Machine-learning estimates for possibly hypothetical materials (not simulated directly).

Formula	Symmetry	System	Functional	Total energy change on exchanging the positions of two nearby atoms [eV]
La2Rh4GaSi3	P-4m2	Ga and Si on each other's sites, charge: 0	ML-r2SCAN	-0.13
SrMg2Ge2	Amm2	single Mg ↔ Ge site swap, charge: 0	ML-r2SCAN	1.79
CoIr3	Pm-3m	single Co ↔ Ir site swap, charge: 0	ML-r2SCAN	0.07
Hf2Co6B	P4/mmm	single Hf ↔ B site swap, charge: 0	ML-r2SCAN	3.17
FeCoIr	I4mm	Ir and Co on each other's sites, charge: 0	ML-r2SCAN	0.05
Ge4CuP	P4/mcc	Cu and Ge on each other's sites, charge: 0	ML-r2SCAN	1.09
CuBi5Te8	P-42m	single Bi ↔ Cu site swap, charge: 0	ML-r2SCAN+rVV10	0.80
Ca4Zn8C9O30	I-4m2	single Ca ↔ C site swap, charge: 0	ML-r2SCAN	4.32